These calculated values have been blurred a little, so none is exact

Compound, Symmetry, Case, Functional, Remark, Result
C-type Y2O3, -, nearest-neighbor Al_{Y}–N_{O} pair, approximate HSE06, -, E(0/−) - E_VBM 2.38 eV
cubic diamond (C), -, nearest-neighbor Al_{C}–Sn_{C} pair, approximate HSE06, -, E(+/0) - E_VBM 3.31 eV
ferroelectric orthorhombic HfO2, -, nearest-neighbor O_{i}–O_{i} pair, approximate HSE06, -, E(0/2−) - E_VBM 2.63 eV
wurtzite AlN, -, nearest-neighbor C_{N}–Ti_{Al} pair, approximate HSE06, -, E(0/−) - E_VBM 4.75 eV
cubic Sc2O3, -, nearest-neighbor Al_{Sc}–N_{O} pair, approximate HSE06, -, E(2+/0) - E_VBM 1.54 eV
α-Al2O3, -, nearest-neighbor F_{O}–H_{i} pair, approximate HSE06, a lower state of F_O–H_i(+3) may be missing, E(3+/2+) - E_VBM 0.57 eV
hexagonal La2O3, P-3m1, nearest-neighbor N_{O}–H_{i} pair, approximate HSE06, N_O–H_i(+5) may not be converged; the host may rearrange around N_O–H_i(+2), E(5+/2+) - E_VBM 1.21 eV
ordered Hf0.5Zr0.5O2, Pc, "nearest-neighbor Sc_{Hf}–Ta_{Hf} pair, ordered alloy phase", approximate HSE06, -, E(0/−) - E_VBM 5.12 eV
β-Ga2O3, -, nearest-neighbor F_{O}–Fe_{Ga} pair, approximate HSE06, -, E(+/0) - E_VBM 3.47 eV
2H-MoS2, -, nearest-neighbor C_{S}–O_{S} pair, approximate HSE06, C_S–O_S(-1) has its parts in two layers; at or just beyond a band edge in HSE06, E(−/2−) - E_VBM 1.3 eV
4H-SiC, P63mc, nearest-neighbor C_{Si}–F_{C} pair, approximate HSE06, -, E(−/3−) - E_VBM 3.05 eV
rhombohedral LaAlO3, -, nearest-neighbor N_{O}–N_{O} pair, approximate HSE06, -, E(2+/+) - E_VBM 2.4 eV
zinc-blende InP, F-43m, point defect V_{P}, approximate HSE06, -, E(+/−) - E_VBM 1.64 eV
alpha-quartz SiO2, -, nearest-neighbor B_{Si}–N_{O} pair, approximate HSE06, -, E(0/−) - E_VBM 2.96 eV
zinc-blende AlAs, F-43m, nearest-neighbor C_{As}–H_{i} pair, approximate HSE06, -, E(0/2−) - E_VBM 1.93 eV
α-GaN, -, nearest-neighbor Si_{Ga}–V_{Ga} pair, approximate HSE06, -, E(0/−) - E_VBM 1.27 eV
zinc-blende CdTe, F-43m, nearest-neighbor In_{Cd}–In_{Cd} pair, approximate HSE06, -, E(2+/0) - E_VBM 1.65 eV
zinc-blende GaAs, F-43m, nearest-neighbor C_{As}–Ga_{As} pair, approximate HSE06, -, E(−/2−) - E_VBM 0.69 eV
Cu2O, Pn-3m, Cl on O's site next to interstitial H, approximate HSE06, -, E(+/0) - E_VBM -0.28 eV
zinc-blende GaP, F-43m, nearest-neighbor Mg_{Ga}–V_{Ga} pair, approximate HSE06, Mg_Ga–v_Ga(0) can rearrange into a lower defect; Mg_Ga–v_Ga(-1) can rearrange into a lower defect; Mg_Ga–v_Ga can rearrange into a lower defect, E(0/−) - E_VBM 0.61 eV
fluorite CaF2, -, nearest-neighbor V_{Ca}–V_{F} pair, approximate HSE06, the host may rearrange around v_Ca–v_F(+1), E(+/0) - E_VBM 1.1 eV
Si-I, -, nearest-neighbor Te_{Si}–Zn_{Si} pair, approximate HSE06, -, E(+/0) - E_VBM -0.31 eV
InGaZnO4, P2/m, "N on O's site next to W on In's site, an ordered alloy", approximate HSE06, -, E(2+/+) - E_VBM 2.2 eV
bixbyite In2O3, Ia-3, nearest-neighbor V_{In}–H_{i} pair, approximate HSE06, the host may rearrange around v_In–H_i(+2); the host may rearrange around v_In–H_i(+1), E(2+/+) - E_VBM 0.73 eV
monoclinic ZrO2, -, nearest-neighbor F_{O}–La_{Zr} pair, approximate HSE06, -, E(+/0) - E_VBM 0.22 eV
rutile SnO2, P42/mnm, vacancy of O next to a vacancy of O, approximate HSE06, v_O–v_O(+4) may not be converged, E(4+/2+) - E_VBM 1.28 eV
alpha-SnO, P4/nmm, vacancy of Sn next to a vacancy of Sn, approximate HSE06, the host may rearrange around v_Sn–v_Sn(-2); v_Sn–v_Sn(-4) may not be converged, E(2−/4−) - E_VBM 0.38 eV
antiferrodistortive SrTiO3, -, nearest-neighbor Mg_{Ti}–Mg_{Ti} pair, approximate HSE06, "sensitive to the host's soft mode; the perfect host can distort, which the reference lacks; the host may rearrange around Mg_Ti–Mg_Ti(0); the host may rearrange around Mg_Ti–Mg_Ti(-2)", E(0/2−) - E_VBM 1.03 eV
alpha-quartz GeO2, P3121, point defect N_{O}, approximate HSE06, the host may rearrange around N_O(+2), E(2+/+) - E_VBM 1.14 eV
β-Si3N4, P63/m, nearest-neighbor B_{Si}–Hf_{Si} pair, approximate HSE06, some electrons of B_Si–Hf_Si(-2) may be the host's own; some electrons of B_Si–Hf_Si(-3) may be the host's own, E(2−/3−) - E_VBM 5.55 eV
zircon-type HfSiO4, -, nearest-neighbor F_{O}–V_{Hf} pair, approximate HSE06, the host may rearrange around F_O–v_Hf(+1), E(+/−) - E_VBM 1.39 eV